ML-r²SCAN gives Ba9Ca17SnO27 [#156] a hole polaron binding of 289 meV.

ML-r2SCAN+rVV10 shifted to the HSE06 gap predicts that (AsF4)(BF4) [P-3m1] has an onset of direct absorption at 1 per μm of 8.32 eV.

ML-r2SCAN+rVV10 gives Sr8Ir3PdTe4 [R-3m] a rms Fermi velocity of 3.54 ×10⁵ m/s.

ML-r2SCAN+rVV10 gives CdCsAs [#12] a formation energy with spin-orbit coupling of -0.51 eV/atom.

ML-r2SCAN+SOC predicts that CuCoSnS4 [Imma] has a r2SCAN gap with the coupling of 0.61 eV.

ML-r2SCAN+rVV10 predicts that amorphous Zr91Si9 oxide (remark: a learned potential made the glass) has a mean bond length of 2.103 Å.

ML-r²SCAN gives Eu2AuPb [#123] a resistivity times mean free path along worst axis of 28.8 ×10⁻¹⁶ Ω m².

ML-r²SCAN predicts that Li8TaV3 [#63] has a magnetic moment of 0.000 μB/atom.